Calculated results with some random noise added

monoclinic HfO2 (P21/c), Lu on Hf's site next to Sn on Hf's site by approximate HSE06 -> (-/3-) transition level above the valence band 4.52 eV